Estimates for ideal, clean interfaces

ML-estimated r²SCAN+rVV10 predicts that I4/mcm Pt3Ge(211) on P63/mmc MnAs(10-10) has a W_sep of 2.3 J m-2.
ML-estimated r²SCAN+rVV10 gives cubic Au(111) deposited on tetragonal WSi₂(101) a W_sep of 2.35 J m-2.
ML-estimated r²SCAN+rVV10 gives cubic Ta(111) deposited on tetragonal NbP(001) a W_sep of 4.72 J m-2.
ML-estimated r²SCAN+rVV10 gives rhombohedral InF₃(10-14) deposited on hexagonal ZnO(11-20) a W_sep of 1.31 J m-2.
ML-estimated r²SCAN+rVV10 gives hexagonal YSi₂(11-20) deposited on tetragonal BaS₃(100) (remark: this method failed a lab check: work of separation) a W_sep of 1.58 J m-2.
ML-estimated r²SCAN+rVV10 predicts that orthorhombic Hf₃AlN(001) deposited on cubic CaF₂(110) (remark: this method failed a lab check: work of separation) has a W_sep of 1 J m-2.
ML-estimated r²SCAN+rVV10 predicts that Pm-3m LaPb3(111) on Fm-3m GeTe(111) (remark: this method failed a lab check: work of separation) has a W_sep of 0.86 J m-2.
ML-estimated r²SCAN+rVV10 predicts that trigonal PdTe₂(0001) deposited on cubic AlAs(111)B (remark: this method failed a lab check: work of separation) has a W_sep of 0.73 J m-2.